Values estimated by a neural network (not first-principles results).

triclinic SnNi₂₅Mg₁₆Ba₂Ge₂₀ (space group P1); ML-GGA-PBEsol; DOS at the Fermi level 0.444 per eV per atom